Estimates, from a fitted model

# ML-estimated Debye temperature [kelvin]; ML-estimated heat conductivity [W/m·K]
Cr<sub>2</sub>CS is 559 7.7
La-In-Co compound La<sub>2</sub>InCo<sub>2</sub> is 212 2.67
HfSb is 254 13.2
ErNiGa is 278 13.8
Hf<sub>3</sub>SiC<sub>2</sub> is 461 28.8
cubic V-Nb compound V<sub>0.97</sub>Nb<sub>0.03</sub> (Im-3m) is 376 30.6
NdCr<sub>2</sub>N<sub>3</sub> (neodymium chromium nitride) is 560 6.0
La-Sn-Ru compound LaSn<sub>2</sub>Ru<sub>2</sub> is 240 19.9